Si0.8B0.2O1.9–AlGaAs2 interface; ML-r2SCAN with hybrid band edges (remark: a learned potential made the glass; this method failed a lab check); conduction band offset (CBO, barrier for electrons) 3.1 eV
junction between In0.25Ga0.75As and Si0.0625Ge0.9375 (substrate: Si0.75Ge0.25(001)); ML-HSE06+SOC (remark: this method failed a lab check); valence band offset (In0.25Ga0.75As relative to Si0.0625Ge0.9375) -0.4 eV
W, isolated N impurity; ML-r2SCAN meta-GGA; enthalpy of solution from the pure element 2.3 eV
Be3MnPd2 (001) surface (C2/m); ML-r2SCAN meta-GGA; work function Φ 4.3 eV
RbRhTe2 (0001) surface (P-3m1); ML-r2SCAN meta-GGA; surface energy γ 0.4 J m⁻²
SnP3/ZnTe (110); ML-r2SCAN meta-GGA; γ_int 0.7 J m⁻²
Al9Fe2Lu (P6/mmm), migration of the aluminum interstitial, path: the easiest; ML-r2SCAN on a learned potential's paths; migration barrier 0.7 eV
Ca3Hf2O9Zr (Aem2); ML-r2SCAN meta-GGA (remark: without LO-TO splitting); maximum zone-center phonon frequency (no LO-TO splitting) 803 cm⁻¹